Formula & Theory & Remark & Work of separation [J/m2] \\
\hline
orthorhombic CrB(021) deposited on tetragonal TiAl3(112) & ML-r²SCAN+rVV10 & this method failed a lab check & 4.7 \\
cubic TaN(100) deposited on cubic SnTe(100) & ML-r²SCAN+rVV10 & this method failed a lab check & 1.1 \\
orthorhombic Cd2GeAs4(001) deposited on monoclinic SrAl4O7(110) & ML-r²SCAN+rVV10 & this method failed a lab check & 0.9 \\
CdI2-type PdTe2(0001) deposited on orthorhombic perovskite CaMnO3(001) & ML-r²SCAN+rVV10 & this method failed a lab check & 0.7 \\
anti-K2NiF4-type Ca4Bi2O(001) deposited on hexagonal Pt2Si3(10-10) & ML-r²SCAN+rVV10 & this method failed a lab check & 1.1 \\
cubic Mg2Si(111) deposited on cubic Ca(111) & ML-r²SCAN+rVV10 & this method failed a lab check & 1.1 \\
cubic Ge(110) deposited on orthorhombic YAlO3(110) & ML-r²SCAN+rVV10 & this method failed a lab check & 1.2 \\
orthorhombic InS(010) deposited on D019 Ti3Al(10-10) & ML-r²SCAN+rVV10 & this method failed a lab check & 3.2 \\
rhombohedral Bi2Te3(0001) deposited on trigonal La2O2S(0001) & ML-r²SCAN+rVV10 & this method failed a lab check & 0.3 \\
C49 HfGe2(010) deposited on orthorhombic BiVO4(010) & ML-r²SCAN+rVV10 & this method failed a lab check & 1.9 \\
tetragonal InGaAs2(100) [zincblende (110)] deposited on orthorhombic GeS(001), lattice match 2 & ML-r²SCAN+rVV10 & this method failed a lab check & 0.4 \\
3C-Ag(100) deposited on rhombohedral perovskite CsGeI3(11-20), lattice match 2 & ML-r²SCAN+rVV10 & this method failed a lab check & 0.5 \\
β-Ta2N(0001) deposited on rhombohedral As(0001) & ML-r²SCAN+rVV10 & this method failed a lab check & 2.7 \\
rhombohedral GeTe(11-20) deposited on monoclinic SrAl4O7(100) & ML-r²SCAN+rVV10 & this method failed a lab check & 0.5 \\
Fm-3m ScAs(100) on Im-3m W(110) & ML-r²SCAN+rVV10 & this method failed a lab check & 2.9 \\
cubic ScPtSb(100) deposited on hexagonal ZnS(10-10) [4H polytype] & ML-r²SCAN+rVV10 & this method failed a lab check & 1.0 \\
α-Li2O(111) deposited on rhombohedral MgPSe3(0001) & ML-r²SCAN+rVV10 & this method failed a lab check & 0.3 \\
hexagonal Dy(10-10) deposited on MgCu2-type HfMo2(100) & ML-r²SCAN+rVV10 & this method failed a lab check & 3.5 \\
I4/mmm NbGa3(001) on Pm-3m LaSn3(100) & ML-r²SCAN+rVV10 & this method failed a lab check & 2.2 \\
orthorhombic BaI2(001) deposited on hexagonal BN(0001), lattice match 2 & ML-r²SCAN+rVV10 & this method failed a lab check & 0.2 \\
face-centered cubic Al(110) deposited on monoclinic LaTaO4(100) & ML-r²SCAN+rVV10 & this method failed a lab check & 1.1 \\
Pm-3m ThTe(110) on P6/mmm TiB2(10-11) & ML-r²SCAN+rVV10 & this method failed a lab check & 2.3 \\
orthorhombic SnS(100) deposited on SiC(110) [F-43m] & ML-r²SCAN+rVV10 & this method failed a lab check & 1.3 \\
P4/mbm Hf3Ge2(100) on P6/mmm ThIr5(0001) & ML-r²SCAN+rVV10 & this method failed a lab check & 5.5 \\